# Values estimated by a neural network for materials that may not exist (not first-principles results)

ML-HSE06 + SOC predicts that GaAs0.125P0.875/Hg0.1875Zn0.8125Se on GaAs(001) has an estimated second layer's gap of 1.65 eV. ML-HSE06 + SOC predicts that In0.25Ga0.75As0.75Sb0.25/Al0.6875Ga0.3125As on Ge(110) has an estimated second layer's gap of 1.94 eV. ML-HSE06 + SOC predicts that Mg₀.₈₁₂₅Cd₀.₁₈₇₅Te/MgTe (substrate: MgSe₀.₁₈₇₅Te₀.₈₁₂₅(110)) has an estimated second layer's gap of 3.09 eV. ML-HSE06 + SOC gives Ga₀.₆₈₇₅In₀.₃₁₂₅As/Al₀.₈₇₅In₀.₁₂₅As (substrate: GaAs(001)) an estimated second layer's gap of 1.86 eV. ML-HSE06 + SOC predicts that In0.1875Al0.8125As/In0.375Ga0.625P on GaAs(001) has an estimated second layer's gap of 1.97 eV. ML-HSE06 + SOC predicts that MgS/AlP (substrate: GaAs(110)) has an estimated second layer's gap of 2.10 eV. ML-HSE06 + SOC gives Ga₀.₇₅In₀.₂₅As/Al₀.₅Ga₀.₅As₀.₇₅P₀.₂₅ (substrate: InP(001)) an estimated second layer's gap of 1.39 eV. ML-HSE06 + SOC predicts that MgTe/Hg₀.₃₇₅Cd₀.₆₂₅Se₀.₅₆₂₅Te₀.₄₃₇₅ (substrate: MgSe₀.₃₁₂₅Te₀.₆₈₇₅(001)) has an estimated second layer's gap of 0.500 eV. ML-HSE06 + SOC predicts that In₀.₀₆₂₅Al₀.₅₆₂₅Ga₀.₃₇₅As/Ga₀.₈₁₂₅Al₀.₁₈₇₅As (substrate: InP(001)) has an estimated second layer's gap of 0.90 eV. ML-HSE06 + SOC gives Ga₀.₅In₀.₅As/In₀.₈₁₂₅Ga₀.₁₈₇₅As₀.₆₂₅P₀.₃₇₅ (substrate: InP(001)) an estimated second layer's gap of 0.78 eV. ML-HSE06 + SOC predicts that Zn0.375Cd0.625Se/In0.75Al0.25As0.5P0.5 on InP(001) has an estimated second layer's gap of 1.39 eV. ML-HSE06 + SOC predicts that In₀.₁₂₅Al₀.₁₈₇₅Ga₀.₆₈₇₅N/Ga₀.₁₂₅Al₀.₈₇₅N (substrate: InN(0001)) has an estimated second layer's gap of 1.76 eV.